Machine-learning estimates, not calculations

When a complex of carbon on the oxygen site and yttrium replacing a lanthanum atom in hexagonal La2O3 is calculated with ML-predicted HSE06 (remark: shallow levels aren't counted), the thermodynamic charge transition level (+4/+2) from the valence band is 2.91 eV. We ran ML-HSE06 on Sr on Ga's site next to interstitial Co in wurtzite GaN and found that its fixed-charge binding energy (q = +1) is 1.34 eV. When a nearest-neighbor pair of an yttrium atom occupying a beryllium site and substitutional tellurium on the oxygen sublattice in bromellite (BeO) is calculated with estimated HSE06 (remark: shallow levels aren't counted), the transition level below conduction band (+2/+1) is 7.99 eV. When Ge migration by the interstitial mechanism in WSe2 (P63/mmc) (bulk 2H, charge 0) is calculated with ML-estimated r2SCAN, the migration barrier is 1.08 eV. When a manganese atom at an interstitial site beside zirconium in place of one yttrium atom in cubic Y2O3 is calculated with ML-estimated HSE06, the binding energy (positive if they attract) (Zr_Y(+1) + Mn_i(+2) → Zr_Y–Mn_i(+3)) is -0.34 eV. We ran ML-predicted HSE06 on the B_Si-C_Si pair in β-Si3N4 (remark: shallow levels aren't counted) and found that its position of the 0/-1 level above the VBM is 1.65 eV. When a complex of the K-on-Si substitution and the Hf_Si substitutional defect at nearest-neighbour separation in Si2N2O (Cmc21) is calculated with ML-predicted HSE06 (remark: shallow levels aren't counted), the thermodynamic charge transition level (0/-1) from the valence band is 1.46 eV. When Ag at an Al site next to Nb on the Al site in zinc-blende AlAs is calculated with surrogate HSE06 (remark: shallow levels aren't counted), the E_C − ε(+1/0) is 1.59 eV. When the B_i defect paired with Na at an interstitial site at nearest-neighbour distance in zinc-blende BAs is calculated with ML-HSE06 (remark: shallow levels aren't counted), the ε(+2/+1) measured down from the conduction band edge is 1.47 eV. When the B_In-Si_In pair in zinc-blende InP is calculated with ML-estimated HSE06, the binding energy associated with B_In(0) + Si_In(+1) → B_In–Si_In(+1) is -0.09 eV. When a nearest-neighbor pair of Si in place of one B atom and Ca on the B site in h-BN (P63/mmc) is calculated with ML-estimated HSE06 (remark: shallow levels aren't counted), the transition level for +1/0 relative to the VBM is 1.37 eV. We ran ML-HSE06 on a complex of the W_Hf substitutional defect and P substituting for O at nearest-neighbour separation in Hf0.5Zr0.5O2 in hafnia's polar orthorhombic form, with Hf and Zr in alternate (001) planes and found that its binding energy of the pair in charge state +7 is -0.75 eV. We ran surrogate HSE06 on O replacing a Si atom paired with the O vacancy in α-quartz SiO2 (remark: shallow levels aren't counted) and found that its position of the +2/+1 level above the VBM is 2.13 eV. We ran ML-estimated HSE06 on F on O's site next to Mn on Ga's site in monoclinic Ga2O3 (remark: shallow levels aren't counted) and found that its E_C − ε(+3/+2) is 4.08 eV. When the Br_O-C_In pair in bixbyite In2O3 is calculated with ML-estimated HSE06 (remark: shallow levels aren't counted), the ε(+5/+4) referenced to the valence band edge is 0.01 eV. When the N-on-O substitution and the V_O defect side by side in m-HfO2 is calculated with surrogate HSE06 (remark: shallow levels aren't counted), the ε(+4/+1) above the valence band maximum is 1.31 eV. We ran ML-estimated r2SCAN on selenium migration by the vacancy mechanism in MgO (Fm-3m) (rock-salt, on O's site, paired with a vacancy of O, charge +2) and found that its migration energy is 2.75 eV. When a single Pd atom replacing C and a single Mg atom replacing Si on neighbouring sites in 4H-SiC is calculated with ML-predicted HSE06, the binding energy associated with Mg_Si(+1) + Pd_C(+2) → Mg_Si–Pd_C(+3) is 2.91 eV. We ran ML-HSE06 on interstitial N atoms in charge state -1 in cuprite Cu2O and found that its migration barrier is 0.96 eV. We ran surrogate HSE06 on interstitially diffusing Ag [+1] in C (diamond-cubic) and found that its diffusion barrier is 2.38 eV. When Sc at a site normally held by Sn in the first coordination shell of a single Sn vacancy in litharge-type SnO is calculated with surrogate HSE06, the energy released by the reaction Sc_Sn(+1) + v_Sn(-2) → Sc_Sn–v_Sn(-1) is 0.77 eV. We ran ML-predicted HSE06 on C occupying one Al site immediately neighbouring a single Sn atom replacing Al in α-Al2O3 and found that its energy released by the reaction C_Al(-2) + Sn_Al(-1) → C_Al–Sn_Al(-3) is 2.42 eV. When substitutional As on the La site adjacent to O occupying one Al site in rhombohedral LaAlO3 (R-3c) is calculated with ML-predicted HSE06, the binding energy for As_La(+2) + O_Al(+1) → As_La–O_Al(+3) is 0.54 eV. When a complex of Sn substituting for Ge and interstitial Fe in diamond-cubic Ge (Fd-3m) is calculated with surrogate HSE06, the binding energy with pair and constituents neutral is 0 eV. When the Ga_N-I_N complex in wurtzite AlN (P63mc) is calculated with ML-HSE06 (remark: shallow levels aren't counted), the E_C − ε(+5/+4) is 5.25 eV. We ran surrogate HSE06 on S on O's site next to interstitial Co in tetragonal SrTiO3 and found that its complex binding energy for total charge +4 is 0.03 eV. When a complex of a C atom occupying a Zn site and F replacing a Te atom in ZnTe (F-43m) is calculated with ML-HSE06 (remark: shallow levels aren't counted), the transition level above valence band (-1/-3) is 2.12 eV. When the Pd interstitial in the +4 charge state in ZrO2 (tetragonal) is calculated with ML-predicted r2SCAN, the migration barrier is 2.6 eV. We ran ML-estimated r2SCAN on the +1 state of mobile interstitial Li in In0.5Ga0.5As, with In and Ga in alternate (001) planes (the real alloy is mostly random) and found that its migration energy is 0.49 eV. We ran ML-predicted HSE06 on O at an interstitial site paired with the Cu_i defect at nearest-neighbour distance in silicon (remark: shallow levels aren't counted) and found that its +1/0 charge-state transition energy above the VBM is 1.07 eV. When one Sn atom in place of a host Ge atom and Ta substituting for Ge side by side in rutile GeO2 is calculated with ML-predicted HSE06, the fixed-charge binding energy for Sn_Ge(0) + Ta_Ge(+1) → Sn_Ge–Ta_Ge(+1) is 0.03 eV. When a nearest-neighbor pair of a Co atom at an interstitial site and Se substituting for As in zinc-blende GaAs (F-43m) is calculated with surrogate HSE06, the energy gain upon Se_As(+1) + Co_i(+1) → Se_As–Co_i(+2) is -0.38 eV.